Surrogate-model predictions

ML-predicted r²SCAN+rVV10 predicts that Y(0001) on top of baddeleyite-structured HfO2(111) (remark: this method failed a lab check: a work of adhesion's change between two substrates) has an interface separation energy of 1.96 J m-2. ML-predicted r²SCAN+rVV10 gives the P-3m1 Ti2O(01-11)/P-6m2 MoC(10-10) interface a work of separation per unit area of 5.29 J m-2. ML-predicted r²SCAN+rVV10 gives C2/m CuAl(10-1) on Pnma PdSi(101) a work of separation per unit area of 2.66 J m-2. ML-predicted r²SCAN+rVV10 gives the P6/mmm NbAu2(10-10)/Fm-3m PbS(110) interface (remark: this method failed a lab check: work of separation) a work of separation per unit area of 2.12 J m-2. ML-predicted r²SCAN+rVV10 predicts that the P6/mmm NbAu2(11-20)/Pm-3m SrTl(110) interface has a work of separation per unit area of 2.41 J m-2. ML-predicted r²SCAN+rVV10 gives the Fm-3m Ag(100)/P6_3mc PbI2(0001) interface (remark: this method failed a lab check: work of separation) a work of separation per unit area of 0.4 J m-2. ML-predicted r²SCAN+rVV10 predicts that the P4_2/mnm IrO2(101)/Pnma Sr2Sn(101) interface (remark: this method failed a lab check: work of separation) has a work of separation per unit area of 2.98 J m-2. ML-predicted r²SCAN+rVV10 gives the Pm-3m TiRu(100)/Pnma Nb2C(100) interface a work of separation per unit area of 4.66 J m-2.